ThHSF [R3m] | ML-r2SCAN+rVV10 | electron mass (in the ab plane) 1.65 m_e
CsNpO2(CO3) [P6_3/mmc] | ML-r2SCAN | electron mass (in the ab plane) 22.7 m_e
NbOF3 [P42/mnm] | ML-r2SCAN+rVV10 | electron mass (in the ab plane) 3.4 m_e
Cs5SbTe4O4F26 [P63mc] | ML-r2SCAN | electron mass (in the ab plane) 1.72 m_e
lithium zinc tin telluride (Li2ZnSnTe4) [I-42m] | ML-r2SCAN+rVV10 | electron mass (in the ab plane) 0.31 m_e
BaMgAsF [P4/nmm] | ML-r2SCAN | electron mass (in the ab plane) 0.32 m_e
KPdIO6 [P312] | ML-r2SCAN | electron mass (in the ab plane) 3.0 m_e
potassium lithium aluminum nitride (KLi2AlN2) [I4/mmm] | ML-r2SCAN | electron mass (in the ab plane) 0.47 m_e
rubidium thallium mercury bromide (Rb3Tl3HgBr8) [R-3m] | ML-r2SCAN+U+rVV10 | electron mass (in the ab plane) 0.80 m_e
B6Se [R-3m] | ML-r2SCAN | electron mass (in the ab plane) 0.35 m_e
CdSr3Br8 [R-3] | ML-r2SCAN+rVV10 | electron mass (in the ab plane) 0.46 m_e
lithium aluminum sulfate (LiAl(SO4)2) [P-3] | ML-r2SCAN | electron mass (in the ab plane) 0.57 m_e